Estimates, from a fitted model

ML-estimated formation enthalpy [eV per atom]
Na2O5 -0.77
ReP₂ -0.47
hexagonal NbSc (P6₃/mmc, #194) -0.04
V₃N -0.73
Ag₂RbF₆ -1.62
Sr3Ag2I8 -1.46
Nd₂SSe₂ -2.28
Tb₃Si₂IO₈ -3.43
LaHf2I6Br4 -1.44
MgNa₇Sb₃ -0.54
Ga₉Al₄Sb₁₃ -0.24
Ga₂Er₄O₉ -3.40
B₂SbAs 0.02
RbVO2F2 -2.72
Si₂Te -0.09
tetragonal Sr₃Ge₄ (P4₂/mnm, #136) -0.60
FeH8Br2O4 -1.00
MoEuO₄ -2.76
RbNb5O13 -2.82
YNaSe₂ -1.95
Zn₂AlHf -0.40
Zn₀.₉Cd₀.₁S -1.02
N₂TeO₂Br₂ -0.17
Fe₂S₂.₂₅Mo₀.₇₅O₁₉.₇₅H₁₅.₅ -1.29
BiH₂ 0.20
PN -0.02
HfF₂ -3.06
LiSe₂ -0.66
W₂Ge 0.05
Cu8SnTe6 -0.17
ZnP₄ -0.23
Sr₃As₁₄ -0.47